Estimated by a model fitted to DFT

ML-predicted HSE06 predicts that a complex of a vacant N site and La occupying one B site at nearest-neighbour separation in bulk hexagonal BN has a binding energy (positive if they attract) (La_B(+1) + v_N(+1) → La_B–v_N(+2)) of 3.09 eV.